Estimated by a model fitted to DFT

| formula | space group | system | method | result |
|---|---|---|---|---|
| monoclinic hafnium oxide | - | N–vacancy complex (Nᵢ–Vac_O) | ML-hybrid DFT (HSE06) | binding energy (neutral defects, energy released on pairing) 3.41 eV |
| La₂O₃ (lanthanum oxide) | P-3m1 | migration of the Ni_La–Vac_La pair, hexagonal, q=-4 | ML-predicted DFT (r2SCAN) | migration barrier 1.52 eV |
| ZrO₂ (zirconia) | P2₁/c | Coᵢ diffusion, monoclinic, q=+2 | ML-estimated DFT (r2SCAN) | migration barrier 3.16 eV |
| ordered Si₀.₅Ge₀.₅ | F-43m | Pᵢ diffusion, ordered zinc-blende, q=0 | ML-DFT (r2SCAN) | migration barrier 0.53 eV |